ML-r²SCAN gives Si12Bi9Te10C5 (space group P1, triclinic) an atomic volume of 27.2 Å3/atom.
ML-HSE06 predicts that Ag2BAlTi4O12 (space group C2, monoclinic) has an atomic volume of 11.8 Å3/atom.
ML-r²SCAN predicts that Ir4Nb5Si6 (space group P42/n, tetragonal) has an atomic volume of 15.2 Å3/atom.
ML-r²SCAN predicts that Lu5B9O21 (space group P2/c, monoclinic) has an atomic volume of 9.19 Å3/atom.